Estimated by a model fitted to DFT

m-HfO$_2$, complex of an As-for-Hf substitution and a W-for-Hf substitution (AsHf–WHf); ML-estimated DFT-HSE06 (remark: shallow levels aren't counted); trap level E$_t$ − E$_v$ (0/−) 3.88 eV
2H-AlN, complex of a Mn-for-Al substitution and an Y-for-Al substitution (MnAl–YAl); ML-predicted DFT-HSE06 (remark: shallow levels aren't counted); trap level E$_t$ − E$_v$ (+/0) 1.33 eV
c-Si, complex of a substitutional Ag atom and a substitutional In atom (AgSi–InSi); ML-predicted DFT-HSE06 (remark: shallow levels aren't counted); trap level E$_t$ − E$_v$ (+/0) 0.17 eV
alpha-Al$_2$O$_3$ (R$\bar{3}$c), complex of a Ca-for-Al substitution and a Lu-for-Al substitution (CaAl–LuAl); surrogate DFT-HSE06 (remark: shallow levels aren't counted); trap level E$_t$ − E$_v$ (+/0) 0.62 eV
4H-SiC, complex of a Fe-for-Si substitution and an O-for-C substitution (FeSi–OC); ML-estimated DFT-HSE06 (remark: shallow levels aren't counted); trap level E$_t$ − E$_v$ (0/−) 2.94 eV
HfZrO$_4$ (Pc), complex of a Cu-for-Hf substitution and a N-for-O substitution (CuHf–NO), ordered alloy structure; estimated DFT-HSE06 (remark: shallow levels aren't counted); trap level E$_t$ − E$_v$ (4+/2+) 1.22 eV